Approximate values from a learned model for known or invented materials (not calculations).

Formula  Space group  Method  Result
triclinic ordered Ba₀.₅Sr₀.₅Al₂Cu₂  P1̄  ML-r²SCAN+rVV10  unscreened plasma frequency 3.7 eV
Hf3Th3Al3Pd3Pt5  Pnc2  ML-r²SCAN  unscreened plasma frequency 2.7 eV
rhombohedral Nb₂Pb₄C₅  R3̄m  ML-r²SCAN, from the Fermi surface  ⟨ħω_p⟩ 4.0 eV
Sr10Si6F  I-42m  ML-r²SCAN  unscreened plasma frequency 1.0 eV
tetragonal Mn₂Ti₃N₅  I4/mmm  ML-r²SCAN  unscreened plasma frequency 3.8 eV
orthorhombic Hf₂PtRh₅  Pbam  ML-r²SCAN  unscreened plasma frequency 5.1 eV
orthorhombic NiAuCu  Cmcm  ML-r²SCAN  unscreened plasma frequency 5.2 eV
FePd3Ir2  Cmmm  ML-r²SCAN  unscreened plasma frequency 4.1 eV
orthorhombic La₉As₁₁P₃Se  Pnma  ML-r²SCAN+rVV10  unscreened plasma frequency 2.6 eV
SrAu4Zn2Al  R-3m  ML-r²SCAN  unscreened plasma frequency 6.0 eV
rhombohedral BaSrMgPd  R3m  ML-r²SCAN+rVV10  unscreened plasma frequency 2.7 eV
hexagonal Zr₂Ir₃Ga  P6₃/mmc  ML-r²SCAN  unscreened plasma frequency 3.4 eV